# A fitted model's guesses for known or invented materials

When Ga₂BiH₂₂C₁₅ (No. 2) is calculated with ML-r2SCAN+rVV10, the energy separation between the two highest valence bands is 0.273 eV.
When Bi₃LaS₆ (No. 148) is calculated with ML-DFT-r2SCAN, the energy separation between the two highest valence bands is 0.023 eV.
When ordered Rb₅Te₂Se₀.₅S₁.₅ (No. 12) is calculated with ML-r2SCAN+rVV10, the energy separation between the two highest valence bands is 0.009 eV.
When PtN₂H₆Cl₂ (No. 2) is calculated with ML-r2SCAN+rVV10, the energy separation between the two highest valence bands is 0.580 eV.
When Ac7Sb3O18 (P21/c) is calculated with ML-DFT-r2SCAN, the energy separation between the two highest valence bands is 0.000 eV.
When TaON (No. 11) is calculated with ML-DFT-r2SCAN, the energy separation between the two highest valence bands is 0.232 eV.
We ran ML-r2SCAN+rVV10 on KTaOI4 (C2) and found that its energy separation between the two highest valence bands is 0.071 eV.
We ran ML-r2SCAN+rVV10 on BaGeS₂ (No. 26) and found that its energy separation between the two highest valence bands is 0.033 eV.
We ran ML-r2SCAN+rVV10 on Ba₂Au₂Se₂Ni (No. 1) and found that its energy separation between the two highest valence bands is 0.437 eV.
We ran ML-r2SCAN+rVV10 on ScLiRbCl₅ (No. 15) and found that its energy separation between the two highest valence bands is 0.007 eV.
We ran ML-DFT-r2SCAN on NbLa₆NaO₁₂ (No. 5) and found that its energy separation between the two highest valence bands is 0.006 eV.
We ran ML-DFT-r2SCAN on half-Heusler BeLiN and found that its energy separation between the two highest valence bands is 0.003 eV.
When RbAsS₂ (No. 166) is calculated with ML-r2SCAN+rVV10, the energy separation between the two highest valence bands is 0.180 eV.
When Si₁₁Cl₉F₃Mo₂O₃ (No. 15) is calculated with ML-r2SCAN+rVV10, the energy separation between the two highest valence bands is 0.003 eV.
We ran ML-r2SCAN+rVV10 on C13H17FN3S (P21) and found that its energy separation between the two highest valence bands is 0.001 eV.
We ran ML-DFT-r2SCAN on ABW-type ZnCsPO₄ (No. 14) and found that its energy separation between the two highest valence bands is 0.000 eV.
We ran ML-r2SCAN+rVV10 on C4H12AlLi (P21/c) and found that its energy separation between the two highest valence bands is 0.000 eV.
We ran ML-DFT-r2SCAN on Pb(SCP)Cl (Pnma) and found that its energy separation between the two highest valence bands is 0.000 eV.
We ran ML-r2SCAN+rVV10 on KRbGeS₂ (No. 44) and found that its energy separation between the two highest valence bands is 1.049 eV.
When Nb₂TiBi₆O₁₆ (No. 5) is calculated with ML-DFT-r2SCAN, the energy separation between the two highest valence bands is 0.029 eV.
We ran ML-r2SCAN+rVV10 on Ca₃Sr₂BaO₆ (No. 81) and found that its energy separation between the two highest valence bands is 0.003 eV.
We ran ML-r2SCAN+rVV10 on B₂₁H₁₉N₃O₄ (No. 1) and found that its energy separation between the two highest valence bands is 0.114 eV.
When BeAcGeH (No. 156) is calculated with ML-DFT-r2SCAN, the energy separation between the two highest valence bands is 0.007 eV.
We ran ML-r2SCAN+rVV10 on SbI₂Cl (No. 12) and found that its energy separation between the two highest valence bands is 0.278 eV.
When IrSmO₃ (No. 62) is calculated with ML-DFT-r2SCAN, the energy separation between the two highest valence bands is 0.023 eV.
We ran ML-r2SCAN+rVV10 on ZrCl4 (Pca21) and found that its energy separation between the two highest valence bands is 0.000 eV.
We ran ML-r2SCAN+rVV10 on Ce₂AuK₃S₆ (No. 4) and found that its energy separation between the two highest valence bands is 0.020 eV.
We ran ML-DFT-r2SCAN on Li₄Se₃P₄ (No. 71) and found that its energy separation between the two highest valence bands is 0.366 eV.
We ran ML-DFT-r2SCAN on CaAsF₅ (No. 148) and found that its energy separation between the two highest valence bands is 1.068 eV.
When AlMgBO₄ (No. 4) is calculated with ML-DFT-r2SCAN, the energy separation between the two highest valence bands is 0.017 eV.
We ran ML-r2SCAN+rVV10 on N₂₃H₁₆ (No. 2) and found that its energy separation between the two highest valence bands is 0.060 eV.
When Zn₂NI (No. 61) is calculated with ML-r2SCAN+rVV10, the energy separation between the two highest valence bands is 0.000 eV.